Estimates for ideal, clean interfaces

At the surrogate r²SCAN+rVV10 level, TlErS2(0001) (R-3m)/MgAl2Se4(0001) (R-3m) shows a work of separation W_sep of 0.2 J/m².

According to surrogate r²SCAN+rVV10, Al(110) (Fm-3m)/MgSb2O6(101) (P42/mnm) (remark: this method failed a lab check: work of separation) has a work of separation W_sep of 2.9 J/m².

According to surrogate r²SCAN+rVV10, Ni(110) (Fm-3m)/CaMg2Bi2(10-11) (P-3m1) (remark: this method failed a lab check: work of separation) has a work of separation W_sep of 1.9 J/m².

According to surrogate r²SCAN+rVV10, P63/mmc MnBi(10-10) on P42/mnm MgF2(110) (remark: this method failed a lab check: work of separation) has a work of separation W_sep of 0.3 J/m².